These calculated values have been blurred a little, so none is exact.

Here the hole barrier from the first layer into the second for an In0.5Al0.5As0.3125Sb0.6875/GaSb heterostructure (substrate: GaSb(001)) is given by approximate HSE06+SOC as about -0.37 eV.
Estimated valence offset (film less substrate) for Pm-3m Ca3SnO(110) on Pnna BiNbO4(110) (approximate r2SCAN+rVV10 with HSE06 band edges): about 3.29 eV.
Property: shift of the electron barrier; system: a substitutional antimony impurity at the amorphous-Mo0.33Si0.67-on-Si contact (sample 1, atomic plane 2, Si site 3, first shell of 1 Mo and 4 Si); approximate HSE06+SOC value: about 0.3 eV.
System: a defect pair of C on the O site and Ca on the Zr site in monoclinic zirconia; functional: approximate PBE0; binding energy (positive if they attract) (C_O(-2) + Ca_Zr(-2) → C_O–Ca_Zr(-4)): -1.24 eV.
The table lists the approximate HSE06 partition energy (inside Si0.75Ge0.25 less inside Si) for the Li interstitial at the interface between Si0.75Ge0.25 and the Si(110) substrate (1.19×10¹⁴ cm⁻²) (remark: the alloy is an ordered stand-in) as -0.1 eV.
Turning to an oxygen–silicon divacancy in hafnon (hafnium silicate) (remark: v_O–v_Si can rearrange into a lower defect; v_Si(0) can rearrange into a lower defect; v_Si can rearrange into a lower defect), the approximate HSE06 binding energy (positive if they attract) (between neutral defects) amounts to about 5.8 eV.
Result for the gallium dopant replacing germanium at site 3 of atomic plane 4 (coordinated by 1 Ge and 3 Si) at the interface between Si0.5Ge0.5 and amorphous Ti0.50(Si,Ge)0.50, sample 4, approximate r2SCAN (VASP, unrelaxed, k points: 2) level, segregation energy from the bulk: -0.2 eV.
Question: For Ba on Hf's site next to F on O's site in monoclinic HfO2 (P21/c) (remark: the host may rearrange around Ba_Hf(0)), what is the binding energy (positive if they attract) (between neutral defects) in approximate HSE06? Answer: 5.05 eV.
The approximate r²SCAN lowest energy found relative to the nearest pair (charge 0, 3.64 Å apart) for a defect pair of Mg on the Al site and O on the N site in wurtzite aluminum nitride is 0.87 eV.
